Machine-learning estimates, not calculations

| compound | case | theory | activation energy for migration [eV] |
|---|---|---|---|
| zinc-blende ZnSe | Ni_Zn + V_Zn complex carrying total charge -1 | ML-predicted HSE06 | 1.36 |